Machine-learning estimates for real and hypothetical materials (not first-principles results).

Br$_3$Ge$_3$I$_5$La$_6$Zr in C2/m, monoclinic / ML-r2SCAN+rVV10 / wavelength (dip in reflectance) 532 nm
Au$_{12}$Ga$_3$Zn in Pmmm, orthorhombic / ML-DFT-r2SCAN / wavelength (dip in reflectance) 489 nm
Fe$_2$InPt$_6$SmTi$_6$ in P4/mmm, tetragonal / ML-DFT-r2SCAN / wavelength (dip in reflectance) 492 nm
Ti4MoGe in P4/mmm / ML-DFT-r2SCAN / wavelength (dip in reflectance) 445 nm
IrP$_2$RhY$_2$ in Pmc2$_1$, orthorhombic / ML-DFT-r2SCAN / wavelength (dip in reflectance) 555 nm
Y3PdPt2In2Sn in Amm2 / ML-DFT-r2SCAN / wavelength (dip in reflectance) 465 nm
AgAs$_2$Sc$_6$Se$_3$ in C2/m, monoclinic / ML-DFT-r2SCAN / wavelength (dip in reflectance) 524 nm
Mn$_2$Pt$_3$Ti in Cmmm, orthorhombic / ML-DFT-r2SCAN / wavelength (dip in reflectance) 527 nm